Machine-learning estimates for materials that may not exist

I4/mmm Ba2SnO4(001) on R-3m BaSiF6(11-20) / ML-r2SCAN+rVV10 with HSE06 band edges / valence band offset ΔEv (positive if lower in BaSiF₆) 4.40 eV
KLuS₂(101̄4) deposited on orthorhombic CaSnO₃(001) / ML-r2SCAN+rVV10 with HSE06 band edges / valence band offset ΔEv (positive if lower in CaSnO₃) 2.15 eV
SiO₂(110) [I4̄2d] deposited on Sr₂SnS₄(010) / ML-r2SCAN+rVV10 with HSE06 band edges / valence band offset ΔEv (positive if lower in Sr₂SnS₄) -2.86 eV
InAs(111)A deposited on NaHoS₂(101̄4) / ML-r2SCAN+rVV10 with HSE06 band edges (remark: 4f levels left out) / valence band offset ΔEv (positive if lower in NaHoS₂) 1.92 eV
P63/mmc K3Bi(10-10) on P4/nmm LaCuOS(001) / ML-r2SCAN+rVV10 with HSE06 band edges / valence band offset ΔEv (positive if lower in LaCuOS) 0.96 eV
Cs₂TeCl₆(110) deposited on AlP(110) / ML-r2SCAN+rVV10 with HSE06 band edges / valence band offset ΔEv (positive if lower in AlP) -1.57 eV
SiC(110) [F4̄3m] deposited on BaSnO₃(110) / ML-r2SCAN+rVV10 with HSE06 band edges / valence band offset ΔEv (positive if lower in BaSnO₃) 2.01 eV
P4/nmm BiOBr(001) on P4/nmm AgLaOS(001) / ML-r2SCAN+rVV10 with HSE06 band edges / valence band offset ΔEv (positive if lower in AgLaOS) -2.95 eV
MgAl₂O₄(100) deposited on ScAuSn(110) / ML-r2SCAN+rVV10 with HSE06 band edges / valence band offset ΔEv (positive if lower in ScAuSn) -4.85 eV
KCl(100) deposited on PtS₂(0001) / ML-r2SCAN+rVV10 with HSE06 band edges / valence band offset ΔEv (positive if lower in PtS₂) -1.48 eV
Ag₂O₃(010) deposited on SnO₂(100) / ML-r2SCAN+rVV10 with HSE06 band edges / valence band offset ΔEv (positive if lower in SnO₂) 0.56 eV
GaGeTe(0001) deposited on CdTe(110) / ML-r2SCAN+rVV10 with HSE06 band edges / valence band offset ΔEv (positive if lower in CdTe) 0.72 eV